Machine-learning estimates, not calculations

Formula & Functional & Remark & Result \\
\hline
film of cubic Laves phase YNi2(110) on rhombohedral MgTiO3(01-12) & ML-r2SCAN+rVV10 & this method failed a lab check: work of separation & work of separation (WoS) 1.74 J/m2 \\
interface between Cu(111) and Si2N2O(010) & ML-r2SCAN+rVV10 & this method failed its lab check & interfacial cleavage energy 1.77 J/m2 \\
Pnma Cr3C(010) on R-3 ZnTiO3(0001) & ML-r2SCAN+rVV10 & this method failed a lab check: work of separation & work of separation (WoS) 2.98 J/m2 \\
Cmc21 Zn2PN3(100) on R-3m Sr3V2O8(01-12) & ML-r2SCAN+rVV10 & - & work of separation (WoS) 1.09 J/m2 \\
P6/mmm MgB2(10-11) on Fm-3m PbSe(110) & ML-r2SCAN+rVV10 & this method failed a lab check: work of separation & work of separation (WoS) 1.32 J/m2 \\
film of L10 MnPt(001) on hexagonal Zr5Si3(10-10) & ML-r2SCAN+rVV10 & - & work of separation (WoS) 3.6 J/m2 \\
P6/mmm YCu5(10-10) on P63/mmc C(0001) & ML-r2SCAN+rVV10 & - & work of separation (WoS) 0.87 J/m2 \\
film of cubic ZrIr3(100) on orthorhombic Sb2Se3(100) & ML-r2SCAN+rVV10 & this method failed a lab check: work of separation & work of separation (WoS) 3.15 J/m2 \\
film of orthorhombic Ag2SeO4(001) on orthorhombic SrCO3(001) & ML-r2SCAN+rVV10 & - & work of separation (WoS) 0.7 J/m2 \\
film of tetragonal CdSnAs2(110) on cubic Cs2TeCl6(110) & ML-r2SCAN+rVV10 & - & work of separation (WoS) 0.35 J/m2 \\
film of cubic ZrRh3(100) on tetragonal CoPt(100) & ML-r2SCAN+rVV10 & - & work of separation (WoS) 4.68 J/m2 \\
film of L12 NbIr3(100) on perovskite YScO3(001) & ML-r2SCAN+rVV10 & this method failed a lab check: work of separation & work of separation (WoS) 2.28 J/m2 \\
film of D8m V5Si3(110) on orthorhombic InI(001) & ML-r2SCAN+rVV10 & this method failed a lab check: work of separation & work of separation (WoS) 1.62 J/m2 \\
film of SiO2(101) (P4_12_12) on cubic SrCl2(111) & ML-r2SCAN+rVV10 & - & work of separation (WoS) 1.72 J/m2 \\
film of α-Pt2Si(112) on hexagonal Ta2GaC(0001) & ML-r2SCAN+rVV10 & - & work of separation (WoS) 4.65 J/m2 \\
film of tetragonal Fe2B(001) on rhombohedral NdAlO3(01-12) & ML-r2SCAN+rVV10 & this method failed a lab check: work of separation & work of separation (WoS) 2.1 J/m2 \\
film of cubic YSb(100) on face-centered cubic Ag(111) & ML-r2SCAN+rVV10 & - & work of separation (WoS) 1.3 J/m2 \\
film of tetragonal CuMnAs(100) on CaFe2O4-type SrIn2O4(101) & ML-r2SCAN+rVV10 & this method failed a lab check: work of separation & work of separation (WoS) 1.36 J/m2 \\
film of rhombohedral LiRhO2(10-14) on cubic LiI(100) & ML-r2SCAN+rVV10 & - & work of separation (WoS) 0.69 J/m2 \\
film of tetragonal LaCuOSe(100) on rhombohedral ZnSnF6(01-12) & ML-r2SCAN+rVV10 & - & work of separation (WoS) 0.63 J/m2 \\
Fm-3m VN(100) on P63/mmc Zn(0001) & ML-r2SCAN+rVV10 & - & work of separation (WoS) 1.11 J/m2 \\
film of cubic YMg(100) on marcasite-type CuSe2(001) & ML-r2SCAN+rVV10 & - & work of separation (WoS) 4.76 J/m2 \\
film of L12 CuAu3(100) on cubic LaRu2(100) & ML-r2SCAN+rVV10 & - & work of separation (WoS) 3.21 J/m2 \\